Approximate values from a learned model for possibly hypothetical materials:

compound  symmetry  theory  shear modulus [GPa]
orthorhombic SnClF  Pmmn, No. 59  ML-r2SCAN+rVV10  12.1
tetragonal HgAg<sub>2</sub>SiTe<sub>4</sub>  I-4, No. 82  ML-r2SCAN+rVV10  13.8
orthorhombic Sc<sub>2</sub>ZrO<sub>4</sub> (scandium zirconium oxide)  Cmcm, No. 63  ML-r²SCAN  100
triclinic Hg<sub>3</sub>Na<sub>14</sub>Sb<sub>4</sub>O<sub>20</sub>  P-1, No. 2  ML-r²SCAN  37.7
hexagonal Ag<sub>2</sub>InS<sub>3</sub> (silver indium sulfide)  P-6m2, No. 187  ML-PBEsol  14.0
orthorhombic YLu<sub>2</sub>SiC  Cmcm, No. 63  ML-PBEsol  58
triclinic ordered Ba<sub>0.5</sub>Sr<sub>0.5</sub>MnS<sub>2</sub>  P1, No. 1  ML-r2SCAN+rVV10  21.5
monoclinic Lu<sub>2</sub>Mg<sub>3</sub>O<sub>6</sub> (lutetium magnesium oxide)  C2/c, No. 15  ML-r²SCAN  81
TcSn15Ge32Si16  P-4  ML-r²SCAN  46.5
trigonal Mg<sub>5</sub>Sc<sub>3</sub>ZnAg<sub>5</sub> intermetallic  P-3m1, No. 164  ML-r²SCAN  28.7
HfIrSn  F-43m  ML-r²SCAN  45.5
CaAl2Te4  P4/nbm  ML-r2SCAN+rVV10  17.4